Output of a DFT surrogate for possibly hypothetical materials (not simulated directly)

Within ML-GGA-PBEsol, Au1 Cu1 Zr1 in I4mm, No. 107 is found to have a bulk resistivity at room temperature of 29.2 μΩ cm. Ga4 Gd6 Mn2 Zr3 in P4mm, No. 99 was studied in ML-r²SCAN, where its bulk resistivity at room temperature equals 109 μΩ cm. Within ML-r²SCAN, Ir1 La2 Zn3 in Pbca, No. 61 is found to have a bulk resistivity at room temperature of 97 μΩ cm. Within ML-r²SCAN, TiMn3 in P21/c is found to have a bulk resistivity at room temperature of 120 μΩ cm.